formula & space group & method & remark & estimated E_g [eV] \\
\hline
trigonal Nd2Hf3O9 & P-3c1 & ML-HSE06 hybrid DFT & 4f levels left out & 5.59 \\
hexagonal Ca3Ag2Te4 & P63mc & ML-HSE06 hybrid DFT & - & 1.94 \\
monoclinic Fr2CsCa4Ta9Cu2O30 & C2/c & ML-HSE06 hybrid DFT & - & 3.53 \\
monoclinic C13H23ClO & P21 & ML-HSE06 hybrid DFT & - & 5.90 \\
monoclinic SmAlSF4 & P21/c & ML-HSE06 hybrid DFT & 4f levels left out & 4.02 \\
triclinic ordered K1.5Rb1.5TlH3Br9 & P1 & ML-HSE06 hybrid DFT & - & 2.47 \\
monoclinic Ba2TmBiB2S8 & P21/c & ML-HSE06+D3 & 4f levels left out & 2.95 \\
rhombohedral InFe2S3N & R3m & an ML model of an optimally tuned hybrid with spin-orbit coupling & - & 1.24 \\
cubic LaY6Te8 & Fm-3m & ML-HSE06 hybrid DFT & - & 0.00 \\
orthorhombic Rb2Mn3Se4 & Ibam & ML-HSE06 hybrid DFT & - & 3.32 \\
hexagonal ZrV4Te8 & P63/mmc & ML-HSE06 hybrid DFT & - & 0.00 \\
triclinic LiHoTe2 & P1 & ML-HSE06 hybrid DFT & 4f levels left out & 1.68 \\
Sr3ScAl2O8 & C2/c & ML-DD-r2SCANH with spin-orbit coupling & - & 4.35 \\
orthorhombic BaCu3Pd2O18F3 & C222 & ML-HSE06 hybrid DFT & - & 1.89 \\
trigonal Zr6Sc4Mn5FeN13 & P-3 & ML-HSE06 hybrid DFT & - & 0.00 \\
triclinic N22H30FeO4 & P-1 & ML-HSE06 hybrid DFT & - & 3.04 \\
tetragonal Ca4AsPO & I4mm & ML-GW (G0W0@r2SCAN) & - & 2.59 \\
Ba2La6Sm4Cd3O20 & Fmm2 & ML-GW (G0W0@r2SCAN) & 4f levels left out & 4.54 \\
orthorhombic SrAl4O7 & Pnma & ML-HSE06 hybrid DFT & - & 5.81 \\
H2Ge2O3 & R-3 & ML-HSE06 hybrid DFT & - & 5.86 \\
hexagonal La15Ge9O & P63mc & ML-HSE06 hybrid DFT & - & 0.00 \\
Hg2SeS & P3m1 & ML-HSE06 hybrid DFT & - & 0.00 \\
monoclinic Te2CNF5 & P21 & ML-DD-RSH-CAM & - & 5.40 \\
orthorhombic Ba3AlO3NH2 & Pnma & ML-HSE06 hybrid DFT & - & 4.68 \\